Machine-learning estimates, not calculations

ML-predicted HSE06 predicts that an In_Si substitution next to an oxygen atom occupying a nitrogen site in beta-Si3N4 has a pair binding energy (In_Si(-1) + O_N(+1) → In_Si–O_N(0)) of 1.43 eV.
ML-HSE06 predicts that Mg on the Si sublattice and substitutional Ga on the Hf site on neighbouring sites in HfSiO4 (I41/amd) has a fixed-charge binding energy (q = +2) of 1.13 eV.
estimated HSE06 gives the Ga_i defect paired with one Cl atom in an interstitial position at nearest-neighbour distance in wurtzite GaN (P63mc) a binding energy with pair and constituents neutral of 1.92 eV.
ML-estimated HSE06 predicts that the W_Hf-Hf_i pair in HfO2 (Pca21) has a reaction energy gain for W_Hf(-3) + Hf_i(-1) → W_Hf–Hf_i(-4) of 2.47 eV.
surrogate HSE06 predicts that Sn on Al's site next to interstitial H in alpha-Al2O3 (R-3c) has a binding energy (positive if they attract) (between neutral defects) of 2.77 eV.
ML-estimated HSE06 gives a complex of tellurium replacing an oxygen atom and a beryllium atom at an interstitial site in HfZrO4 (Pc) (an ordered alloy) an energy gain upon Te_O(-2) + Be_i(0) → Te_O–Be_i(-2) of 1.05 eV.
ML-HSE06 gives a Zr_Al substitution beside Te replacing a N atom in wurtzite AlN (P63mc) a fixed-charge binding energy (q = 0) of 1.57 eV.
surrogate HSE06 gives Ag on Ga's site next to interstitial Li in zinc-blende GaAs a charge-neutral pair binding energy of 1.65 eV.
estimated HSE06 gives a complex of yttrium at a silicon site and a vacant silicon site in α-quartz SiO2 a complex binding energy, Y_Si(-1) + v_Si(0) → Y_Si–v_Si(-1) of 3.12 eV.
ML-estimated HSE06 predicts that a complex of the B_Zn substitutional defect and one Zn atom in an interstitial position at nearest-neighbour separation in wurtzite ZnO (P63mc) has a charge-conserving binding energy for B_Zn(+1) + Zn_i(+2) → B_Zn–Zn_i(+3) of -0.15 eV.
ML-HSE06 predicts that an extra Li atom between lattice sites and the Mg_Zr substitutional defect side by side in monoclinic ZrO2 has a fixed-charge binding energy (q = -1) of 1.08 eV.
ML-predicted HSE06 gives a nearest-neighbor pair of substitutional Ti on the C sublattice and Sc replacing a Si atom in 4H-SiC a fixed-charge binding energy for Sc_Si(-1) + Ti_C(+1) → Sc_Si–Ti_C(0) of 1.1 eV.
ML-estimated HSE06 predicts that a nearest-neighbor pair of a chlorine interstitial and boron replacing a gallium atom in β-Ga2O3 (C2/m) has a complex binding energy for total charge 0 of 0.95 eV.
ML-HSE06 gives the Bi_C-N_i pair in diamond a binding energy (positive if they attract) (between neutral defects) of 2.84 eV.
ML-predicted HSE06 gives the 1NN complex of the Hf-on-Ga substitution with Cd occupying one Ga site in InGaZnO4 (P2/m) (an ordered alloy) an energy gain upon Cd_Ga(-1) + Hf_Ga(+1) → Cd_Ga–Hf_Ga(0) of 0.51 eV.
surrogate HSE06 gives the nearest-neighbour configuration of In substituting for Si and Re at a site normally held by Si in silicon a binding energy of the +2 complex of 1.75 eV.
ML-estimated HSE06 gives an interstitial Cu atom adjacent to S substituting for O in bixbyite In2O3 an energy lowering upon pairing, S_O(0) + Cu_i(+1) → S_O–Cu_i(+1) of 0.41 eV.